Surrogate-model predictions

formula, theory, remark, ideal work of separation [J/m^2]
rock-salt TbAs(100) grown on hexagonal Re(101̄0), surrogate r2SCAN+rVV10, -, 2.67
cubic Mo₃Si(110) grown on orthorhombic Cu₂GeTe₃(010), surrogate r2SCAN+rVV10, -, 2.74
tetragonal NbP(103) grown on tetragonal VNi₃(112), surrogate r2SCAN+rVV10, -, 3.94
Ti(0001) on NbN(001) (rock salt structure), surrogate r2SCAN+rVV10, "this method has passed no lab check, and failed one on pairs that react", 3.61
Pm-3m Ba3SnO(110) on P63/mmc Co(10-10), surrogate r2SCAN+rVV10, -, 1.24
I4/m Zr5Te4(100) on R-3m RbLaO2(10-14), surrogate r2SCAN+rVV10, this method failed a lab check: work of separation, 0.3
tetragonal V₅Si₃(100) grown on orthorhombic CrB(010), surrogate r2SCAN+rVV10, -, 5.14
rhombohedral NaTmS₂(101̄4) grown on tetragonal CuGaS₂(110), surrogate r2SCAN+rVV10, -, 0.69
cubic ScAl₃(100) grown on rhombohedral NiS(112̄0), surrogate r2SCAN+rVV10, -, 2.7
C2/m TaSb2(10-1) on P6/mmm NbAu2(10-10), surrogate r2SCAN+rVV10, -, 2.83
tetragonal CoGa₃(100) grown on tetragonal BaTiO₃(100), surrogate r2SCAN+rVV10, this method failed a lab check: work of separation, 1.65
fcc Au(110) grown on trigonal ZrSe₂(0001), surrogate r2SCAN+rVV10, this method failed a lab check: work of separation, 0.81
hexagonal Ba₄Ta₂O₉(101̄0) grown on orthorhombic InOF(101), surrogate r2SCAN+rVV10, -, 0.67
fcc Co(110) grown on cubic Ge(110), surrogate r2SCAN+rVV10, this method failed a lab check: work of separation, 3.09
P42/mnm MoO2(001) on P63/mmc TiSe(10-10), surrogate r2SCAN+rVV10, -, 1.75
orthorhombic Pb₃O₄(100) grown on cubic Ca₃SnO(110), surrogate r2SCAN+rVV10, -, 1.72
rhombohedral CdCN₂(011̄2) grown on tetragonal Cu₂ZnGeS₄(001), surrogate r2SCAN+rVV10, -, 0.58
hexagonal Ti(101̄1) grown on orthorhombic Ru₂Si(100), surrogate r2SCAN+rVV10, -, 6.13
α2-Ti₃Al(0001) grown on hcp Os(0001), surrogate r2SCAN+rVV10, -, 5.64
cubic LaPt₂(110) grown on cubic RbCaF₃(110), surrogate r2SCAN+rVV10, this method failed a lab check: work of separation, 1
P63/mmc BaNiO3(10-10) on R-3 ZnPdF6(01-12), surrogate r2SCAN+rVV10, -, 1.11
orthorhombic W₂C(101) grown on tetragonal Ti₂N(110), surrogate r2SCAN+rVV10, -, 6.46
hexagonal LaBr₃(101̄0) grown on rhombohedral BaSiF₆(112̄0), surrogate r2SCAN+rVV10, -, 0.21
hexagonal Re(0001) grown on TaN(101̄0) [P6̄m2], surrogate r2SCAN+rVV10, -, 3.27
Fe(110) coating on Nb-terminated 211 MAX-type Nb₂AlC(0001), surrogate r2SCAN+rVV10, "this method has passed no lab check, and failed one on pairs that react", 5.1
trigonal Li₂ZrF₆(101̄0) grown on β-TeO₃(101̄1), surrogate r2SCAN+rVV10, -, 0.74
L12 Ni₃Si(111) grown on hexagonal Ta₂GaC(0001), surrogate r2SCAN+rVV10, -, 5.27
bcc Na(111) grown on trigonal CaI₂(0001), surrogate r2SCAN+rVV10, this method failed a lab check: work of separation, 0.15
P-6m2 MoP(10-10) on Pm-3m RbCaF3(100), surrogate r2SCAN+rVV10, this method failed a lab check: work of separation, 0.38
P4/mmm TiAlN2(001) [rock salt (100)] on P-3m1 MgBe2N2(10-11), surrogate r2SCAN+rVV10, this method failed a lab check: work of separation, 2.09
I4/mcm Mo2B(101) on Cmcm ScGe(111), surrogate r2SCAN+rVV10, -, 3.24
Immm Na2PtO2(010) on P42/nmc HgI2(001), surrogate r2SCAN+rVV10, -, 0.51